SrH2 [Pa-3] by ML-HSEsol -> E_form -0.5 eV/atom
Co0.81Si0.08B0.11 glass by ML-DFT-r2SCAN (remark: a learned potential made the glass) -> formation energy per atom 0.0 eV/atom